Surrogate-model predictions

Formula & Case & Functional & Remark & Result \\
\hline
monoclinic HfO2 & complex of As substituting for Hf and an O interstitial & estimated HSE06 & shallow levels aren't counted & position of the -3/-5 level above the VBM 5.32 eV \\
β-Ga2O3 & complex of a P_Ga substitution and a Ta_Ga substitution & ML-predicted HSE06 & shallow levels aren't counted & transition level above valence band (+3/+2) 2.91 eV \\
4H-SiC & boron atom occupying a carbon site next to a Cl_i interstitial & ML-predicted HSE06 & shallow levels aren't counted & transition level above valence band (+1/0) 0.66 eV \\
fluorite CaF2 & one Cl atom in an interstitial position immediately neighbouring N at a site normally held by F & estimated HSE06 & shallow levels aren't counted & transition level above valence band (+1/0) 3.25 eV \\